Estimates from a network trained on simulations for real and hypothetical materials (not calculations).

At the ML model of a learned potential level, amorphous Si57Al34Y9 oxide shows a density of 2.63 g/cm³. At the ML model of a learned potential level, germanium-arsenic-selenium-sulfur glass (3 at.% Ge, 12 at.% As, 75 at.% Se and 10 at.% S) shows a density of 3.91 g/cm³. At the ML model of a learned potential level, germanium-antimony-tellurium-sulfur glass (10 at.% Ge, 11 at.% Sb, 24 at.% Te and 55 at.% S) shows a density of 3.84 g/cm³. At the ML model of a learned potential level, silicon-antimony-selenium glass (14 at.% Si, 6 at.% Sb and 80 at.% Se) shows a density of 3.86 g/cm³.